Fm-3m Pd(111) on Fm-3m HfO2(110), fit 2 by ML-r²SCAN+rVV10 with HSE06 band edges (remark: this method failed a lab check) => n-SBH 2.90 eV